Rough figures, taken from calculations and perturbed at random

monoclinic zirconium dioxide (space group P21/c), Nb_Zr–F_O complex; approximate HSE06; pairing energy ((F_O–Nb_Zr)^{2+} formed from F_O^{1+} + Nb_Zr^{1+}, positive = bound): -0.65 eV
theta-aluminum oxide, N_O–F_O complex; approximate HSE06; pairing energy ((F_O–N_O)^{0} formed from F_O^{1+} + N_O^{1-}, positive = bound): 0.85 eV
diamond cubic silicon (space group Fd-3m), Si_i–As_Si complex; approximate HSE06; pairing energy ((As_Si–Si_i)^{3+} formed from As_Si^{1+} + Si_i^{2+}, positive = bound): -0.84 eV